ML-hybrid DFT (HSE06) predicts that Sb₂₈Se₇₂ glass (remark: a learned potential made the glass) has an estimated band gap Eg excluding band-tail states of 1.38 eV. ML-hybrid DFT (HSE06) predicts that H on N's site in C6H10NO5P [P-1] (remark: further charges may be stable) has a trap level Et − Ev (−1/0) of 3.71 eV. ML-r2SCAN with HSE06 band edges gives YAu on CdS(10-10) (remark: this method failed a lab check) a Schottky barrier Φn of -0.14 eV. ML-r2SCAN+rVV10 predicts that K2Ca9Ta2Sb3N7 [Cc] has a bulk modulus of 50.6 GPa.